Please note that all values here are machine-learned estimates of the indicated method's results, not actual calculations or measurements. Some random noise has been added.

Evaluating the defect-defect binding energy for a single F interstitial and interstitial W on neighbouring sites in germanium (remark: all defects neutral) with surrogate HSE06 gives about 0.7 eV.
The table lists the surrogate r2SCAN interface segregation energy (lowest-energy interface site minus semiconductor bulk site) for interstitial O at the interface that Si(110) forms with Y (remark: an idealized interface) as -3.5 eV.
For a system consisting of Li(110)/HfC(110) (rock salt structure) with Mg at a coverage of 1.05 ML between film and substrate (remark: not checked against measurements), the surrogate r2SCAN work of separation is 1.2 J/m².
With surrogate HSE06, the neutral complex binding energy for the Li_Ge substitutional defect and Fe occupying one Ge site on neighbouring sites in Ge is 0.98 eV.
Based on surrogate r2SCAN+rVV10, the relaxed film-substrate work of separation for Os(0001) on tetragonal zirconia-type HfO2(101) with 8.9e14 atoms/cm² of Mn where the two meet (remark: this method failed a lab check: a work of adhesion's change between two substrates) is estimated at 2.66 J/m2.
For the As_B substitutional defect paired with the N vacancy at nearest-neighbour distance in bulk hexagonal BN (remark: all defects neutral), the defect-defect binding energy expected from surrogate HSE06 is 5.0 eV.
The entry for the nearest-neighbour pair of S on a host lattice site and one Co atom in an interstitial position in germanium records the surrogate HSE06 complex binding energy (sum of the two neutral formation energies minus that of the neutral pair) as 1.1 eV.
In the case of the Ag/Si(110) heterointerface hosting an extra Pd atom between lattice sites (remark: an idealized interface), the segregation energy (negative when the best interface site is more stable than a site inside the semiconductor) from surrogate r2SCAN is -1.4 eV.
Surrogate HSE06 puts the binding energy (energy released when two neutral defects form a neutral pair) for the first-neighbour pair formed by Cr at an interstitial site and a single P atom replacing B in bulk hexagonal BN at 2.7 eV.
